Learned estimates of DFT results for known or invented materials.

Calculations on amorphous As₀.₀₈Sb₀.₀₇Te₀.₈₅ with ML-r2SCAN with HSE06's shift (remark: a learned potential made the glass; this method failed a lab check) yield an estimated Tauc gap of 0.50 eV.
Calculations on NbO(PO4) in P-1 with ML-r²SCAN yield an effective mass (holes) of 3.8 mₑ.
With ML-r²SCAN, we obtain for tetragonal Mg₂Pt(101) surface in #140 a surface energy per unit area of 1.16 J m⁻².
Calculations on tetragonal ZnAlBS₄ in #82 with ML-r²SCAN (remark: without LO-TO splitting) yield a highest Γ-point phonon frequency of 627 cm^-1.
With ML-r2SCAN+rVV10 with HSE06 band edges, we obtain for the CsO(010) [Immm]/NaMgAs(001) [P4/nmm] heterojunction a VBM of CsO relative to NaMgAs of -0.57 eV.
Calculations on Rb2NiPo2 in C2221 with ML-r2SCAN+rVV10 yield an E_form of -0.60 eV/atom.
With ML-r2SCAN+rVV10, we obtain for trigonal CrB₄(011̄3) surface in #164 a work function φ of 5.08 eV.
Calculations on the DyCl₃(001) [Cmcm]/ZnTe(110) [F4̄3m] heterojunction with ML-r2SCAN+rVV10 with HSE06 band edges (remark: 4f levels left out) yield a VBM of DyCl₃ relative to ZnTe of -3.26 eV.
With ML-r²SCAN, we obtain for amorphous Ag44Mg31Ga13Sn12 oxide (remark: a learned potential made the glass) a static dielectric constant ε0 of 13.4.
Calculations on rhombohedral BaSrSeS in #160 with ML-r2SCAN+rVV10 yield an E_form of -2.43 eV/atom.
With ML-r²SCAN, we obtain for tetragonal ZrCuZn₅ in #123 a modulus of elasticity in shear of 52 GPa.
Calculations on triclinic Sr₂₄Si₇Ge₂O₄₂(120) surface in #2 (from the bulk band edges) with ML-HSE yield a valence band maximum below the vacuum level of 5.17 eV.